{"formula": "Si8P3C16O6F24", "sg": "P21", "xc": "ML-r2SCAN+rVV10", "effective mass of electrons [m_0]": 10.2}
{"formula": "GdHOS", "sg": "P4/nmm, no. 129", "xc": "ML-r2SCAN meta-GGA", "ε∞ (r2SCAN)": 5.09}
{"formula": "tungsten(110)/Sn-ended zirconium tin carbide (0001) interface", "xc": "ML-r2SCAN+rVV10", "remark": "this method failed a lab check", "interfacial cleavage energy [J/m^2]": 3.63}
{"formula": "Bi2YO5", "sg": "Aea2, no. 41", "case": "(120) facet", "xc": "ML-r2SCAN meta-GGA", "E_vac − E_VBM [eV]": 5.38}
{"formula": "SiNi2TiO6", "sg": "P-1", "xc": "ML-HSE06 hybrid DFT", "estimated electronic band gap [eV]": 3.83}
{"formula": "Mn3CoSi4Mo5Au2", "sg": "P4mm", "case": "(104) surface", "xc": "ML-r2SCAN meta-GGA", "workfunction [eV]": 4.64}
{"formula": "VNi9Al2", "sg": "P4/mmm", "xc": "ML-r2SCAN meta-GGA", "bulk modulus B [GPa]": 216}
{"formula": "cesium fluoride (100)/TaNi2(001) interface", "xc": "ML-r2SCAN+rVV10", "remark": "this method failed a lab check", "work of separation (WoS) [J/m^2]": 0.78}
{"formula": "gallium phosphide/In0.3125Ga0.6875As0.0625P0.9375 heterojunction, (001) orientation, at the in-plane lattice constant of GaP", "xc": "ML-HSE06 + SOC", "remark": "this method failed a lab check", "hole barrier from GaP into In0.3125Ga0.6875As0.0625P0.9375 [eV]": -0.23}
{"formula": "Ba3Ca2Mg10Al5", "sg": "R-3m, no. 166", "case": "(01-12) facet", "xc": "ML-r2SCAN+rVV10", "workfunction [eV]": 2.97}
{"formula": "amorphous Ge0.93Al0.07OxNy (N/(N+O) = 0.24)", "xc": "an ML model of a learned potential", "specific mass [g/cm3]": 3.64}
{"formula": "Sr6LiTl2Cu", "sg": "Cm, no. 8", "case": "(201) facet", "xc": "ML-r2SCAN+rVV10", "workfunction [eV]": 2.70}
{"formula": "beryllium fluoride (10-10)/Rb2HgO2(001) interface", "xc": "ML-r2SCAN+rVV10", "remark": "this method failed a lab check", "work of separation (WoS) [J/m^2]": 0.40}
{"formula": "Mn(SO4)2 (manganese(IV) sulfate)", "sg": "P-3, no. 147", "xc": "ML-r2SCAN+U", "formation energy [eV/atom]": -1.47}
{"formula": "gallium(II) sulfide (0001) with a hafnium nitride (100) overlayer", "xc": "ML-r2SCAN+rVV10 with HSE06 band edges", "remark": "this method failed a lab check", "Schottky barrier to the conduction band [eV]": 0.54}
{"formula": "Li2AlBSe4", "sg": "I-4", "xc": "ML-r2SCANh", "electronic dielectric constant": 4.94}